# Neural-network predictions

ML-r²SCAN run on amorphous 73.6HfO2-9.9Al2O3-16.5SrO (mol%) (remark: a learned potential made the glass) finished: εs = 16.0
ML-r2SCAN+rVV10 run on SiB3 (110) (Imma) covered by ZnF2 (101) (P42/mnm) (remark: this method failed a lab check) finished: separation work = 1.71 J/m^2
ML-r2SCAN+rVV10 with HSE06 band edges run on Fd-3m HfMo2(110) on Pnma LaYO3(001) (remark: this method failed a lab check) finished: Schottky barrier to the conduction band = 2.33 eV
ML-r²SCAN run on amorphous HfO2 with a GaTa metal gate (remark: a learned potential made the glass) finished: work per unit area to separate the interface without relaxation = 1.21 J/m^2
ML-r²SCAN run on a-Ca0.47Al0.36Hf0.17O0.193N0.771 (remark: a learned potential made the glass) finished: εs = 14.6
ML-r2SCAN+rVV10 with HSE06 band edges run on film of MgB2 (10-10) (P6/mmm) on ZnGeP2 (110) (I-42d) (remark: this method failed a lab check) finished: Schottky barrier to the conduction band = 0.97 eV
ML-r²SCAN run on BaZnN2O7 [No. 2] (remark: without LO-TO splitting) finished: highest phonon wavenumber at q = 0 (without LO–TO splitting) = 1400 1/cm
ML-r2SCAN with HSE06's shift run on a-Si28Ga11Ag8Te53 (remark: a learned potential made the glass; this method failed a lab check) finished: estimated optical gap E_opt from Tauc extrapolation = 0.83 eV
an ML model of the study of a defect (r2SCAN+rVV10, against HSE06's band edges) run on InGeSe3 [P-31m], interstitial B (remark: further charges may be stable) finished: defect formation energy at mid-gap under the most favorable growth conditions = 1.77 eV
ML-HSE run on barium copper tin sulfide (BaCu2SnS4) [No. 152], Mn atom occupying a Sn lattice site (MnSn) (remark: further charges may be stable) finished: (0/−) acceptor level above the valence band = 0.48 eV
ML-r2SCAN+rVV10 with HSE06 band edges run on Ca2AuSb [No. 225], C atom occupying a Sb lattice site (CSb), in the growth limit that most favours this defect (remark: further charges may be stable) finished: midgap formation energy = 3.50 eV
ML-r2SCAN+rVV10 run on NaTlAgCl3 [P21/m] finished: valence-band hole effective mass = 2.69 m0
ML-GGA-PBEsol run on Ni5Zn3 [No. 174], (10-10) surface plane finished: vacuum work function = 4.69 eV
ML-HSE06 with spin–orbit coupling run on ZnxCd1−xSe (x = 0.5625)/Zn0.4375Cd0.3125Mg0.25Se heterostructure, coherently strained to (001)-oriented InP (remark: this method failed a lab check) finished: valence band offset Ev(Zn0.5625Cd0.4375Se) − Ev(Zn0.4375Cd0.3125Mg0.25Se) = 0.19 eV
ML-r²SCAN run on amorphous 94.2La2O3-5.8ZrO2 (mol%) (remark: a learned potential made the glass) finished: εs = 26.6
ML-r²SCAN run on Ba4GaAl5IrO16 [No. 119], (105) surface plane finished: VBM depth below vacuum = 4.74 eV
ML-r2SCAN+rVV10 with HSE06 band edges run on BaCu2GeSe4 [P3121], Sb on Ge's site, in the growth that favours it most (remark: further charges may be stable) finished: midgap formation energy = 0.99 eV
ML-r2SCAN+rVV10 with HSE06 band edges run on ordered CdSe0.5S0.5 [No. 115], N atom occupying a Se lattice site (NSe), in the growth limit that most favours this defect (remark: further charges may be stable) finished: midgap formation energy = 3.03 eV
ML-r2SCAN+rVV10 run on La2P2S6 [No. 14], (100) surface plane finished: surface energy γ = 0.44 J/m^2
ML-RPBE run on TiVB2 [No. 11], (011) surface plane finished: RPBE-calculated adsorption energy E_ads for OH = -1.74 eV
ML-r2SCAN with hybrid band edges run on amorphous Ta0.6Dy0.4O2.1 on SiGe3 (remark: a learned potential made the glass; this method failed a lab check; 4f levels left out) finished: CBO (Ta0.6Dy0.4O2.1 relative to SiGe3) = 1.79 eV
ML-HSE06 with spin–orbit coupling run on AlxGa1−xAs (x = 0.125)/Zn0.1875Mg0.8125Se0.75Te0.25 heterostructure, coherently strained to (001)-oriented GaAs (remark: this method failed a lab check) finished: valence band offset Ev(Al0.125Ga0.875As) − Ev(Zn0.1875Mg0.8125Se0.75Te0.25) = 0.86 eV
ML-r²SCAN run on Co3Pd4B3 [No. 12] finished: E_f = -0.12 eV/atom
ML-r2SCAN+rVV10 run on magnesium metasilicate (MgSiO3) [No. 51], Mg–Si exchange defect, charge: 0 finished: defect formation energy E_form of a closely spaced antisite pair = 2.90 eV
ML-r²SCAN run on Ca2MgAu6 [No. 164] finished: bulk modulus = 84 GPa
ML-r²SCAN run on Zr6SiI12 [No. 148] finished: G-modulus = 12.9 GPa
ML-r2SCAN+rVV10 run on Sr2CdSb2 [No. 72], (010) surface plane finished: VBM depth below vacuum = 3.43 eV
ML-HSE06+D3 run on YMg2BiTe [No. 62] finished: E_f = -0.70 eV/atom
ML-r2SCAN+rVV10 run on Ba2BiSbO6 (10-14) (R-3) covered by NiSi2 (110) (Fm-3m) (remark: this method failed a lab check) finished: separation work = 1.45 J/m^2
ML-HSE06 with spin-orbit coupling where it matters, averaged at 300 K, over all directions run on Ba2NpSnS6 [C2], carriers: holes finished: average hole effective mass (HSE06) = 2.61 m0
ML-r²SCAN run on Ir5Sn6 [Immm] finished: bulk modulus = 162 GPa
ML-r²SCAN run on ZnTeO4 [No. 65], T = 300 K finished: lattice thermal conductivity without isotope scattering = 14.8 W/mK